# A fitted model's guesses for possibly hypothetical materials (not calculations)

Within ML-r²SCAN+rVV10 with HSE06 band edges, lithium(111) [Im3̄m] on top of tungsten disulfide (0001) [P6₃/mmc] (remark: this method failed a lab check) is found to have an Ec − EF at the interface of 0.48 eV.